Estimates from a network trained on simulations for possibly hypothetical materials

ML-r2SCAN+rVV10 predicts that ZnO-TiO2-Nb2O5 glass (46.1 mol% TiO2 and 4.7 mol% Nb2O5, balance ZnO) (remark: a learned potential made the glass) has an energy of formation of -2.63 eV atom⁻¹.

ML-r2SCAN+rVV10 gives Nb2O5-ZrO2-WO3-TiO2 glass (25 mol% Nb2O5, 18.7 mol% WO3 and 13.7 mol% TiO2, balance ZrO2) (remark: a learned potential made the glass) an energy of formation of -3.03 eV atom⁻¹.

ML-r2SCAN+rVV10 gives B2O3-doped TeO2 glass (16.3 mol% B2O3) (remark: a learned potential made the glass) an energy of formation of -1.39 eV atom⁻¹.

ML-r2SCAN+rVV10 gives Sb48S33Ge19 glass (remark: a learned potential made the glass) an energy of formation of -0.04 eV atom⁻¹.

ML-r2SCAN+rVV10 predicts that Al2O3-B2O3-SiO2-ZrO2 glass (30.5 mol% Al2O3, 22.1 mol% B2O3 and 10.7 mol% ZrO2, balance SiO2) (remark: a learned potential made the glass) has an energy of formation of -2.97 eV atom⁻¹.

ML-r2SCAN+rVV10 gives Te49Ge29Ga22 glass (remark: a learned potential made the glass) an energy of formation of -0.10 eV atom⁻¹.

ML-r2SCAN+rVV10 gives Si0.47C0.53 glass (2.342 g/cc) (remark: a learned potential made the glass) an energy of formation of 0.37 eV atom⁻¹.

ML-r2SCAN+rVV10 predicts that P2O5/ZrO2-doped TiO2 glass (13.6 mol% P2O5 and 8 mol% ZrO2) (remark: a learned potential made the glass) has an energy of formation of -3.10 eV atom⁻¹.

ML-r2SCAN+rVV10 gives ZnO-SnO2-MgO glass (24 mol% SnO2 and 20 mol% MgO, balance ZnO) (remark: a learned potential made the glass) an energy of formation of -1.86 eV atom⁻¹.

ML-r2SCAN+rVV10 predicts that Sb50Te27S13Si10 glass (remark: a learned potential made the glass) has an energy of formation of -0.02 eV atom⁻¹.

ML-r2SCAN+rVV10 predicts that P2O5-Bi2O3 glass (33 mol% Bi2O3, balance P2O5) (remark: a learned potential made the glass) has an energy of formation of -2.04 eV atom⁻¹.

ML-r2SCAN+rVV10 gives Te62Sb20Sn18 glass (remark: a learned potential made the glass) an energy of formation of -0.04 eV atom⁻¹.

ML-r2SCAN+rVV10 predicts that Al61H39 glass (2.133 g/cc) (remark: a learned potential made the glass) has an energy of formation of 0.02 eV atom⁻¹.

ML-DFT (r2SCAN) gives glassy Ni55Mo45 (remark: a learned potential made the glass) an energy of formation of 0.15 eV atom⁻¹.

ML-DFT (r2SCAN) predicts that amorphous Ta75Si7W18 (remark: a learned potential made the glass) has an energy of formation of 0.11 eV atom⁻¹.

ML-r2SCAN+rVV10 gives amorphous As oxynitride with 28% N (remark: a learned potential made the glass) an energy of formation of -1.13 eV atom⁻¹.

ML-r2SCAN+rVV10 predicts that Si31S26Ge25Se18 glass (remark: a learned potential made the glass) has an energy of formation of -0.22 eV atom⁻¹.

ML-r2SCAN+rVV10 gives Si0.75Ba0.25OxNy glass (N/(N+O) = 0.16) (remark: a learned potential made the glass) an energy of formation of -2.76 eV atom⁻¹.

ML-r2SCAN+rVV10 predicts that P61N33H6 glass (1.963 g/cc) (remark: a learned potential made the glass) has an energy of formation of -0.20 eV atom⁻¹.

ML-r2SCAN+rVV10 predicts that HfO2-SiO2-La2O3 glass (37.4 mol% SiO2 and 7 mol% La2O3, balance HfO2) (remark: a learned potential made the glass) has an energy of formation of -3.47 eV atom⁻¹.

ML-r2SCAN+rVV10 gives Se64Bi27Si9 glass (remark: a learned potential made the glass) an energy of formation of -0.29 eV atom⁻¹.

ML-r2SCAN+rVV10 predicts that TiO2-HfO2-Al2O3 glass (35.1 mol% HfO2 and 17 mol% Al2O3, balance TiO2) (remark: a learned potential made the glass) has an energy of formation of -3.41 eV atom⁻¹.

ML-r2SCAN+rVV10 predicts that amorphous Sn90Ni5In5 oxide (remark: a learned potential made the glass) has an energy of formation of -1.73 eV atom⁻¹.

ML-DFT (r2SCAN) gives glassy Mo79Ti14Nb7 (remark: a learned potential made the glass) an energy of formation of 0.24 eV atom⁻¹.

ML-r2SCAN+rVV10 predicts that Se48Ge32Sb20 glass (remark: a learned potential made the glass) has an energy of formation of -0.10 eV atom⁻¹.

ML-r2SCAN+rVV10 gives Ge29Sb28Se24Si19 glass (remark: a learned potential made the glass) an energy of formation of 0.01 eV atom⁻¹.

ML-r2SCAN+rVV10 predicts that ZnO-Nb2O5-Ga2O3-SiO2 glass (10.3 mol% SiO2, 7.5 mol% Nb2O5 and 7.5 mol% Ga2O3, balance ZnO) (remark: a learned potential made the glass) has an energy of formation of -2.03 eV atom⁻¹.

ML-r2SCAN+rVV10 predicts that Ge63Te31S6 glass (remark: a learned potential made the glass) has an energy of formation of 0.09 eV atom⁻¹.

ML-r2SCAN+rVV10 gives amorphous Ga62Cu38 oxide (remark: a learned potential made the glass) an energy of formation of -1.76 eV atom⁻¹.

ML-r2SCAN+rVV10 predicts that C0.61H0.39 glass (2.547 g/cc) (remark: a learned potential made the glass) has an energy of formation of 0.29 eV atom⁻¹.

ML-r2SCAN+rVV10 predicts that Ta39As31Ge16In14 glass (remark: a learned potential made the glass) has an energy of formation of -0.14 eV atom⁻¹.

ML-r2SCAN+rVV10 predicts that SnO2-SiO2-In2O3-ZrO2 glass (30.6 mol% SiO2, 9.3 mol% In2O3 and 6.6 mol% ZrO2, balance SnO2) (remark: a learned potential made the glass) has an energy of formation of -2.17 eV atom⁻¹.